- TiSnO3 (space group P21/m), Co on Ti's site: ML-r²SCAN+rVV10 with HSE06 band edges (remark: further charges may be stable) (0/−) defect level above the top of the valence band 0.84 eV
- tetragonal AgHgCdInS<sub>4</sub> (space group #82), mercury-on-silver antisite defect: ML-r²SCAN with HSE06 band edges (remark: further charges may be stable) (0/−) defect level above the top of the valence band 1.58 eV
- BAs (space group F-43m), interstitial H: ML-r²SCAN with HSE06 band edges (remark: further charges may be stable) (0/−) defect level above the top of the valence band 1.03 eV
- tetragonal CdGeAs<sub>2</sub> (space group #122), aluminum incorporated on the germanium sublattice: ML-r²SCAN+rVV10 with HSE06 band edges (remark: further charges may be stable) (0/−) defect level above the top of the valence band 0.01 eV
- monoclinic AuTaO<sub>4</sub> (space group #15), tungsten incorporated on the tantalum sublattice: ML-HSE06 (remark: further charges may be stable) (0/−) defect level above the top of the valence band 3.02 eV
- tetragonal ordered GaAs<sub>0.5</sub>P<sub>0.5</sub> (space group #115), carbon incorporated on the arsenic sublattice: ML-r²SCAN with HSE06 band edges (remark: further charges may be stable) (0/−) defect level above the top of the valence band 0.01 eV
- NbS3 (space group P-1), Si on S's site: ML-HSE06 (remark: further charges may be stable) (0/−) defect level above the top of the valence band 0.98 eV
- Ca3Al2As4 (space group C2/c), B on As's site: ML-r²SCAN with HSE06 band edges (remark: further charges may be stable) (0/−) defect level above the top of the valence band 0.30 eV
- In2SiTe (space group I-42d), Te on In's site: ML-DD-RSH-CAM (remark: further charges may be stable) (0/−) defect level above the top of the valence band 0.57 eV
- Ge3N4 (space group Fd-3m), Ga on Ge's site: ML-HSE06 (remark: further charges may be stable) (0/−) defect level above the top of the valence band 0.27 eV
- cubic SiC (space group #216), aluminum incorporated on the carbon sublattice: ML-r²SCAN (remark: further charges may be stable) (0/−) defect level above the top of the valence band 1.87 eV
- monoclinic YAl<sub>7</sub>N<sub>8</sub> (space group #8), silicon incorporated on the nitrogen sublattice: ML-r²SCAN with HSE06 band edges (remark: further charges may be stable) (0/−) defect level above the top of the valence band 2.52 eV
- cubic Li<sub>3</sub>FeN<sub>2</sub> (space group #206), iron-on-nitrogen antisite defect: ML-DD-RSH-CAM (remark: further charges may be stable) (0/−) defect level above the top of the valence band 2.95 eV
- trigonal La<sub>2</sub>O<sub>3</sub> (space group #164), platinum incorporated on the oxygen sublattice: ML-r²SCAN (remark: further charges may be stable) (0/−) defect level above the top of the valence band 2.91 eV
- Mg2P2O7 (space group P-1), interstitial H: ML-HSE06 (remark: further charges may be stable) (0/−) defect level above the top of the valence band 4.56 eV
- monoclinic Rb<sub>4</sub>LiAg<sub>7</sub>Te<sub>6</sub> (space group #8), missing rubidium atom: ML-HSE06 (remark: further charges may be stable) (0/−) defect level above the top of the valence band 0.02 eV